Estimates for ideal, clean interfaces

Calculations on α-Pt2Si(101)/orthorhombic SrGd2O4(100) with ML-estimated r2SCAN+rVV10 (remark: this method failed a lab check: work of separation) yield an ideal work of separation of 0.95 J/m2. With ML-estimated r2SCAN+rVV10, we obtain for hexagonal TiB2(0001)/bcc Mo(100) an ideal work of separation of 5.53 J/m2. With ML-estimated r2SCAN+rVV10, we obtain for C15 YNi2(111)/cubic NiMnSb(100) an ideal work of separation of 3.31 J/m2. Calculations on L12 VRh3(100)/rock-salt GdSb(100) with ML-estimated r2SCAN+rVV10 yield an ideal work of separation of 3.18 J/m2.